Predictions of a model fitted to DFT for possibly hypothetical materials:

crystal; symmetry; functional; heat of formation [eV per atom]
tetragonal CaMnSbF; P4/nmm; ML-r²SCAN; -2.02